Estimated by a model fitted to DFT

{"compound": "hexagonal GaN", "system": "Te on N's site next to interstitial N", "method": "ML-HSE06", "neutral binding energy [eV]": 1.15}
{"compound": "zinc-blende GaP", "system": "complex of Mg substituting for Ga and Se substituting for P at nearest-neighbour separation", "method": "estimated HSE06", "binding energy (positive if they attract) (Fermi level at the conduction band's bottom) [eV]": 0.67}
{"compound": "bixbyite In2O3", "system": "extra Co atom between lattice sites immediately neighbouring Ga occupying one In site", "method": "ML-estimated HSE06", "complex binding energy for total charge +3 [eV]": 0.56}
{"compound": "bulk 2H-WSe2", "system": "empty Se lattice site directly beside the Na_W substitutional defect", "method": "ML-estimated HSE06", "neutral-state association energy [eV]": 1.66}
{"compound": "ZrO2", "space_group": "P42/nmc", "system": "Te_O–V_O complex in charge state +2, tetragonal", "method": "ML-estimated HSE06", "energy barrier for diffusion (excluding formation) [eV]": 2.24}
{"compound": "wurtzite AlN", "system": "nearest-neighbor pair of tin at an aluminum site and manganese replacing an aluminum atom", "method": "surrogate HSE06", "fixed-charge binding energy (q = +2) [eV]": -0.43}
{"compound": "cuprite Cu2O", "system": "F interstitial [+1]", "method": "estimated r2SCAN", "migration barrier [eV]": 0.97}
{"compound": "polar orthorhombic HfO2", "space_group": "Pca21", "system": "Mg atom occupying a Hf site next to Si at an O site", "method": "surrogate HSE06", "binding energy (positive if they attract) (Mg_Hf(-2) + Si_O(+4) → Mg_Hf–Si_O(+2)) [eV]": 3.19}
{"compound": "diamond cubic Si", "space_group": "Fd-3m", "system": "Ag_Si-Ni_i complex", "method": "surrogate HSE06", "remark": "shallow levels aren't counted", "ε(0/-1) referenced to the valence band edge [eV]": 0.69}
{"compound": "bixbyite Y2O3", "system": "nearest-neighbour configuration of K at an interstitial site and S occupying one O site", "method": "ML-HSE06", "binding energy (positive if they attract) (S_O(0) + K_i(+1) → S_O–K_i(+1)) [eV]": 0.18}
{"compound": "hexagonal La2O3", "system": "P_O with a neighbouring V_O in charge state +1", "method": "ML-r2SCAN", "energy barrier for diffusion (excluding formation) [eV]": 1.42}
{"compound": "zinc-blende GaAs", "system": "Ti_Ga-F_i complex", "method": "surrogate HSE06", "remark": "shallow levels aren't counted", "transition level above valence band (0/-1) [eV]": 1.05}
{"compound": "CuAu-I ordered InGaAs2", "system": "F_As-S_As complex, an ordered alloy", "method": "ML-estimated HSE06", "remark": "shallow levels aren't counted", "+3/+1 ionization level above the VBM [eV]": 0.13}
{"compound": "alpha-quartz SiO2", "space_group": "P3221", "system": "Ge in place of one Si atom next to a P_Si substitution", "method": "estimated HSE06", "remark": "shallow levels aren't counted", "+1/-1 level, VBM-referenced [eV]": 5.52}
{"compound": "zinc-blende SiC", "system": "single C vacancy immediately neighbouring substitutional P on the Si site", "method": "surrogate HSE06", "remark": "shallow levels aren't counted", "+1/0 charge-state transition energy above the VBM [eV]": 1.9}
{"compound": "Al2O3", "space_group": "R-3c", "system": "Sr migration by the interstitial mechanism, corundum, charge +2", "method": "estimated r2SCAN", "migration barrier [eV]": 3.02}